# Estimates from a network trained on simulations for known or invented materials

## Mo3Si on O-terminated diamond(111)
ML-r2SCAN with HSE06 band edges results
remark: this method failed a lab check
electron barrier height: 3.33 eV

## SrGaAsO (space group P6₃mc)
ML-r2SCAN+rVV10 results
bulk modulus B: 67 GPa

## BiSb₃S₆(210) surface (space group Pmc2₁), from the bulk band edges
ML-HSE06 hybrid DFT results
VBM depth below vacuum: 6.01 eV

## SrCdPt₂O₆(211) surface (space group Fm3̄m)
ML-r2SCAN meta-GGA results
E_surf: 1.44 J/m²

## a-Mg₂Ho₂O₅ gate dielectric on GaN
ML-r2SCAN with hybrid band edges results
remark: a learned potential made the glass; this method failed a lab check; 4f levels left out
electron tunneling barrier: 1.14 eV

## V₂Mo₃O₁₄ (space group C2)
ML-r2SCAN+rVV10 results
formation energy from the elements: -2.18 eV/atom

## 1L PtTe₂ contacted by Mg(0001)
ML-r2SCAN+rVV10 results
energy per unit area to separate the interface into unrelaxed slabs: 0.70 J/m²

## Lu₄Hf₃S₁₂ (space group C2/m), carriers: electrons
ML-HSE06 with spin-orbit coupling where it matters, over all directions results
electron band mass: 0.67 m_e

## Ge/ZnS₁₋ₓSeₓ (x = 0.5625) heterojunction grown on Si(001)
ML-HSE06+SOC results
remark: this method failed a lab check
valence band lineup (first layer measured from the second layer): 1.79 eV

## Al₄SiC₄(101̄0) (P6₃mc) with a Ca₄As₂O(101) (I4/mmm) overlayer
ML-r2SCAN+rVV10 with HSE06 band edges results
valence band lineup (film measured from the substrate): 0.32 eV

## Au4As (space group I4/m)
ML-r2SCAN meta-GGA results
bulk modulus B: 120 GPa

## Ba₁₆OTe₁₅ (space group R3m)
ML-r2SCAN+rVV10 results
formation energy from the elements: -2.07 eV/atom

## YSc₃Pt₄ (space group Pbam)
ML-r2SCAN meta-GGA results
shear modulus G: 40.2 GPa

## Bi2TeS2 (space group P3m1)
ML-r2SCAN meta-GGA results
bulk modulus B: 24.3 GPa

## 1L α-In₂Se₃ (tetrahedral In down) contacted by Pb(100)
ML-r2SCAN+rVV10 results
energy per unit area to separate the interface into unrelaxed slabs: 0.28 J/m²

## Be2ZnCaSe4 (space group I-42m), neutral Be vacancy, Be-rich
ML-r2SCAN meta-GGA results
formation energy: 3.10 eV